Surrogate-model predictions

| crystal | functional | interface separation energy [J/m2] |
|---|---|---|
| sodalite-type Ca4Al6O13(100)/tetragonal KGa3(112) | ML-predicted r2SCAN+rVV10 | 0.8 |
| cubic CoSi2(110)/cubic RuAl(110) | ML-predicted r2SCAN+rVV10 | 4.5 |
| Cmcm TaB(001) on Fd-3m LuRh2(111) | ML-predicted r2SCAN+rVV10 | 5.2 |
| cubic SrSe(100)/rhombohedral Ba2BiSbO6(01-12) | ML-predicted r2SCAN+rVV10 | 0.7 |